interface of Sr0.5Pb0.5Zr0.5Hf0.5O3 with CaSn0.25Zr0.75O3 on SrTiO3(001) by an ML model of a dielectric-dependent hybrid with spin–orbit coupling (remark: this method failed a lab check) → ΔEv (Sr0.5Pb0.5Zr0.5Hf0.5O3 relative to CaZr0.75Sn0.25O3) 1.39 eV
interface of SrHfO3 with Sr0.5Pb0.5Sn0.5Ti0.5O3 on PbZr0.25Sn0.75O3(001) by an ML model of a dielectric-dependent hybrid with spin–orbit coupling (remark: this method failed a lab check) → ΔEv (SrHfO3 relative to Sr0.5Pb0.5Sn0.5Ti0.5O3) -1.10 eV
interface of NaTaO3 with Ba0.5Pb0.5Sn0.25Ti0.75O3 on SrTiO3(001) by an ML model of a dielectric-dependent hybrid with spin–orbit coupling (remark: this method failed a lab check) → ΔEv (NaTaO3 relative to Ba0.5Pb0.5Sn0.25Ti0.75O3) -1.13 eV
interface of LaScO3 with Ca0.5Sr0.5TiO3 on KNb0.5Sb0.5O3(001) by an ML model of a dielectric-dependent hybrid with spin–orbit coupling (remark: this method failed a lab check) → ΔEv (LaScO3 relative to Sr0.5Ca0.5TiO3) -0.17 eV